Neural-network predictions for real and hypothetical materials:

ML-HSE06 + spin-orbit coupling gives In0.625Al0.375As0.5625Sb0.4375/Al0.625Ga0.375As0.125Sb0.875 on GaSb(001) (remark: this method failed a lab check) a hole barrier from In0.625Al0.375As0.5625Sb0.4375 into Al0.625Ga0.375As0.125Sb0.875 of -0.12 eV. ML-HSE06 + spin-orbit coupling gives In0.625Ga0.375As0.6875P0.3125/Zn0.5625Cd0.1875Mg0.25Se on Zn0.75Cd0.25Se(001) (remark: this method failed a lab check) a hole barrier from In0.625Ga0.375As0.6875P0.3125 into Zn0.5625Cd0.1875Mg0.25Se of 1.04 eV. ML-HSE06 + spin-orbit coupling predicts that the InxAl1−xAs (x = 0.625)–In0.5625Al0.4375As0.75Sb0.25 heterointerface, pseudomorphic on In0.375Al0.625As(001) (remark: this method failed a lab check) has a hole barrier from In0.625Al0.375As into In0.5625Al0.4375As0.75Sb0.25 of -0.34 eV. ML-HSE06 + spin-orbit coupling gives the Si1−xGex (x = 0.96875)–AlAs1−xSbx (x = 0.375) heterointerface, pseudomorphic on GaAs(001) (remark: this method failed a lab check) a hole barrier from Si0.03125Ge0.96875 into AlAs0.625Sb0.375 of 0.54 eV. ML-HSE06 + spin-orbit coupling gives the AlxGa1−xN (x = 0.125)–In0.125Al0.8125Ga0.0625N heterointerface, pseudomorphic on Al0.9375Ga0.0625N(0001) (remark: this method failed a lab check) a hole barrier from Al0.125Ga0.875N into In0.125Al0.8125Ga0.0625N of 0.36 eV. ML-HSE06 + spin-orbit coupling predicts that the AlxGa1−xN (x = 0.5)–InxAl1−xN (x = 0.375) heterointerface, pseudomorphic on AlN(0001) (remark: this method failed a lab check) has a hole barrier from Al0.5Ga0.5N into In0.375Al0.625N of -0.55 eV. ML-HSE06 + spin-orbit coupling gives the Si1−xSnx (x = 0.125)–Si1−xGex (x = 0.90625) heterointerface, pseudomorphic on Si0.5Ge0.5(001) (remark: this method failed a lab check) a hole barrier from Si0.875Sn0.125 into Si0.09375Ge0.90625 of -0.45 eV. ML-HSE06 + spin-orbit coupling predicts that the InP1−xSbx (x = 0.3125)–AlAs heterointerface, pseudomorphic on GaSb(001) (remark: this method failed a lab check) has a hole barrier from InP0.6875Sb0.3125 into AlAs of 0.32 eV. ML-HSE06 + spin-orbit coupling predicts that the In0.5625Al0.25Ga0.1875As–GaAs1−xSbx (x = 0.5) heterointerface, pseudomorphic on InP(001) (remark: this method failed a lab check) has a hole barrier from In0.5625Al0.25Ga0.1875As into GaAs0.5Sb0.5 of -0.51 eV. ML-HSE06 + spin-orbit coupling gives the Al0.25Ga0.75As0.3125P0.6875–GaP heterointerface, pseudomorphic on GaAs(001) (remark: this method failed a lab check) a hole barrier from Al0.25Ga0.75As0.3125P0.6875 into GaP of -0.05 eV. ML-HSE06 + spin-orbit coupling gives In0.3125Ga0.6875As0.75Sb0.25/In0.5Ga0.5As0.8125P0.0625Sb0.125 on GaAs(001) (remark: this method failed a lab check) a hole barrier from In0.3125Ga0.6875As0.75Sb0.25 into In0.5Ga0.5As0.8125P0.0625Sb0.125 of 0.15 eV. ML-HSE06 + spin-orbit coupling gives ZnS0.75Se0.25/In0.1875Ga0.8125As on ZnS0.9375Te0.0625(001) (remark: this method failed a lab check) a hole barrier from ZnS0.75Se0.25 into In0.1875Ga0.8125As of -1.60 eV. ML-HSE06 + spin-orbit coupling gives the AlxGa1−xN (x = 0.3125)–MgxZn1−xO (x = 0.1875) heterointerface, pseudomorphic on GaN(0001) (remark: this method failed a lab check) a hole barrier from Al0.3125Ga0.6875N into Mg0.1875Zn0.8125O of -0.15 eV. ML-HSE06 + spin-orbit coupling gives the InxAl1−xSb (x = 0.1875)–ZnxMg1−xTe (x = 0.875) heterointerface, pseudomorphic on InP(001) (remark: this method failed a lab check) a hole barrier from In0.1875Al0.8125Sb into Zn0.875Mg0.125Te of 0.66 eV. ML-HSE06 + spin-orbit coupling gives the In0.875Al0.125As0.5P0.5–In0.5Al0.5As0.75Sb0.25 heterointerface, pseudomorphic on GaAs0.375Sb0.625(001) (remark: this method failed a lab check) a hole barrier from In0.875Al0.125As0.5P0.5 into In0.5Al0.5As0.75Sb0.25 of -0.31 eV. ML-HSE06 + spin-orbit coupling predicts that the AlAs1−xPx (x = 0.4375)–GaAs1−xSbx (x = 0.0625) heterointerface, pseudomorphic on GaAs(110) (remark: this method failed a lab check) has a hole barrier from AlAs0.5625P0.4375 into GaAs0.9375Sb0.0625 of -0.86 eV. ML-HSE06 + spin-orbit coupling gives the InxGa1−xAs (x = 0.125)–AlxGa1−xAs (x = 0.8125) heterointerface, pseudomorphic on Al0.8125Ga0.1875As(001) (remark: this method failed a lab check) a hole barrier from In0.125Ga0.875As into Al0.8125Ga0.1875As of 0.53 eV. ML-HSE06 + spin-orbit coupling gives the AlAs–GaAs1−xPx (x = 0.4375) heterointerface, pseudomorphic on GaAs(001) (remark: this method failed a lab check) a hole barrier from AlAs into GaAs0.5625P0.4375 of -0.46 eV. ML-HSE06 + spin-orbit coupling gives In0.5Ga0.5P/In0.875Al0.125P on In0.5Al0.5As(001) (remark: this method failed a lab check) a hole barrier from In0.5Ga0.5P into In0.875Al0.125P of 0.21 eV. ML-HSE06 + spin-orbit coupling predicts that the Si0.75Ge0.1875Sn0.0625–Si1−xGex (x = 0.28125) heterointerface, pseudomorphic on Si(110) (remark: this method failed a lab check) has a hole barrier from Si0.75Ge0.1875Sn0.0625 into Si0.71875Ge0.28125 of 0.16 eV. ML-HSE06 + spin-orbit coupling gives In0.875Ga0.125As/AlAs0.8125P0.1875 on GaAs(001) (remark: this method failed a lab check) a hole barrier from In0.875Ga0.125As into AlAs0.8125P0.1875 of 0.92 eV. ML-HSE06 + spin-orbit coupling gives the AlAs1−xPx (x = 0.0625)–GaAs heterointerface, pseudomorphic on InP(110) (remark: this method failed a lab check) a hole barrier from AlAs0.9375P0.0625 into GaAs of -0.57 eV. ML-HSE06 + spin-orbit coupling predicts that the In0.5625Al0.125Ga0.3125As–InxGa1−xAs (x = 0.5625) heterointerface, pseudomorphic on InP(001) (remark: this method failed a lab check) has a hole barrier from In0.5625Al0.125Ga0.3125As into In0.5625Ga0.4375As of -0.07 eV. ML-HSE06 + spin-orbit coupling predicts that In0.3125Ga0.6875P/Al0.75Ga0.25As0.875P0.125 on GaAs(001) (remark: this method failed a lab check) has a hole barrier from In0.3125Ga0.6875P into Al0.75Ga0.25As0.875P0.125 of 0.05 eV.